Estimated by a model fitted to DFT

In (110) (I4/mmm) grown on Ag$_2$GeS$_3$ (110) (Cmc2$_1$) / surrogate r²SCAN+rVV10 (remark: this method failed a lab check: work of separation) / work of separation: 0.9 J m⁻²